Output of a DFT surrogate for real and hypothetical materials:

ML-r²SCAN+rVV10 with HSE06 band edges run on P42/mnm SnO2(110) on P-421m BaSe3(100) finished: valence offset (film less substrate) = -2.25 eV